# Learned estimates of DFT results

At the ML-r²SCAN level, La$_{4}$Ga$_{3}$Cu$_{2}$Ir$_{2}$ (space group No. 13) shows an interband part of Im ε(ω) at a photon energy of 0.5 eV of 75.
According to ML-r²SCAN, Ba$_{2}$RhIn$_{3}$ (space group No. 194) has an interband part of Im ε(ω) at a photon energy of 0.5 eV of 47.
At the ML-r²SCAN level, Mo2PS2 (space group P63/mmc) shows an interband part of Im ε(ω) at a photon energy of 0.5 eV of 8.9.
At the ML-r²SCAN level, Zr$_{2}$HfAu$_{6}$ (space group No. 12) shows an interband part of Im ε(ω) at a photon energy of 0.5 eV of 46.
At the ML-r²SCAN level, Nb3S (space group Pm-3n) shows an interband part of Im ε(ω) at a photon energy of 0.5 eV of 67.
At the ML-r²SCAN level, Ca$_{2}$Pt$_{3}$Sn$_{5}$ (space group No. 62) shows an interband part of Im ε(ω) at a photon energy of 0.5 eV of 59.
According to ML-r²SCAN, Ta4Ti3GaSiAu6 (space group Pm) has an interband part of Im ε(ω) at a photon energy of 0.5 eV of 56.
At the ML-r²SCAN level, Ba$_{3}$Al$_{30}$Ga$_{7}$ (space group No. 14) shows an interband part of Im ε(ω) at a photon energy of 0.5 eV of 203.